Task: estimate the ML-r2SCAN result for Nd₂CoNi₂ [No. 127].
Answer: phonon-limited resistivity at 300 K 70 μΩ cm

Q: What does ML-r2SCAN give for Sc₂Hf₂O₇ [No. 2]?
A: The static dielectric constant is 19.0.